Surrogate-model predictions

compound; functional; remark; work of separation [J m-2]
I4/mmm SrGa4(101) on I41/amd Sn(110); ML-r2SCAN+rVV10; -; 1.3
nickel diantimonide (010) grown on LuRh2 (100); ML-r2SCAN+rVV10; -; 3
nickel(II) sulfide (10-11) grown on bismuth oxyselenide (103); ML-r2SCAN+rVV10; this method failed a lab check: work of separation; 0.7
pentaniobium trisilicide (110) grown on tantalum arsenide (001); ML-r2SCAN+rVV10; -; 5.2
cobalt disilicide (110) grown on barium molybdate (101); ML-r2SCAN+rVV10; this method failed a lab check: work of separation; 0.6
ZrMo2 (110) grown on Te2SO7 (010); ML-r2SCAN+rVV10; this method failed a lab check: work of separation; 1.5
LaCu2 (10-10) grown on gallium (100); ML-r2SCAN+rVV10; -; 2.6
AuZn (110) grown on rhombohedral lanthanum aluminate (10-14); ML-r2SCAN+rVV10; this method failed a lab check: work of separation; 1.4
Cmcm FeAl6(111) on P63/m Ti3Se4(10-10); ML-r2SCAN+rVV10; -; 1.4
NiAl(110) on PtCoO2(01−12) (delafossite structure); ML-r2SCAN+rVV10; this method has passed no lab check, and failed one on pairs that react; 2.5
boron phosphide (110) grown on praseodymium scandate (001); ML-r2SCAN+rVV10; -; 1.9
BaMoO3 (110) grown on antimony trisulfide (100); ML-r2SCAN+rVV10; this method failed a lab check: work of separation; 0.9
silver aluminum selenide (110) grown on tin dioxide (100); ML-r2SCAN+rVV10; -; 0.7
neodymium antimonide (100) grown on Pd3B (001); ML-r2SCAN+rVV10; -; 2
film of zirconium (0001) on carbon (001) (diamond structure); ML-r2SCAN+rVV10; this method failed its lab check; 4.5
erbium arsenide (100) grown on pentavanadium trisilicide (100); ML-r2SCAN+rVV10; -; 2.5